Properties predicted by machine learning

Y4SnC2S(20-21) slab (space group P-6m2) / ML-RPBE / ΔE_OH* (RPBE): -2.03 eV